| Compound | Theory | Remark | Formation energy [eV/atom] |
|---|---|---|---|
| TiNb glass (atomic ratio Ti:Nb = 53:47) | ML-DFT-r2SCAN | a learned potential made the glass | 0.17 |
| amorphous Co65B22Fe13 | ML-DFT-r2SCAN | a learned potential made the glass | 0.01 |
| ZrAlCu glass (atomic ratio Zr:Al:Cu = 60:24:16) | ML-DFT-r2SCAN | a learned potential made the glass | -0.16 |
| amorphous Ta–Ti–O (20.4 at.% Ta, 9.6 at.% Ti and 70.1 at.% O) | ML-r²SCAN+rVV10 | a learned potential made the glass | -3.10 |
| amorphous Si–Ga–O (24.9 at.% Si, 10.2 at.% Ga and 65 at.% O) | ML-r²SCAN+rVV10 | a learned potential made the glass | -2.67 |
| amorphous Se32Hf29Li27Ta12 oxide | ML-r²SCAN+rVV10 | a learned potential made the glass | -2.49 |
| amorphous SiC0.562 (mass density 2.505 g cm⁻³) | ML-r²SCAN+rVV10 | a learned potential made the glass | 0.27 |
| amorphous B61Al25Nb14 oxide | ML-r²SCAN+rVV10 | a learned potential made the glass | -2.71 |
| amorphous Hf–Zr–Zn–O (24.5 at.% Hf, 6.6 at.% Zr, 3.4 at.% Zn and 65.5 at.% O) | ML-r²SCAN+rVV10 | a learned potential made the glass | -3.58 |
| amorphous MgH (atomic ratio Mg:H = 49:51, mass density 1.948 g cm⁻³) | ML-r²SCAN+rVV10 | a learned potential made the glass | -0.22 |
| amorphous InGeAsSe (atomic ratio In:Ge:As:Se = 32:17:5:46) | ML-r²SCAN+rVV10 | a learned potential made the glass | -0.35 |
| amorphous Zr–Mg–La–O–N (21.8 at.% Zr, 16.9 at.% Mg, 5.8 at.% La, 27.7 at.% O and 27.7 at.% N) | ML-r²SCAN+rVV10 | a learned potential made the glass | -2.36 |
| amorphous Ti59Bi41 oxide | ML-r²SCAN+rVV10 | a learned potential made the glass | -2.60 |
| amorphous Si–Al–Zr–O (20 at.% Si, 10.9 at.% Al, 4.2 at.% Zr and 64.9 at.% O) | ML-r²SCAN+rVV10 | a learned potential made the glass | -3.08 |
| amorphous Si–Ba–Mg–O–N (26 at.% Si, 12.3 at.% Ba, 5.7 at.% Mg, 28 at.% O and 28 at.% N) | ML-r²SCAN+rVV10 | a learned potential made the glass | -2.12 |
| amorphous Ta–Ti–W–Te–O (21 at.% Ta, 4.1 at.% Ti, 2 at.% W, 2 at.% Te and 70.8 at.% O) | ML-r²SCAN+rVV10 | a learned potential made the glass | -2.88 |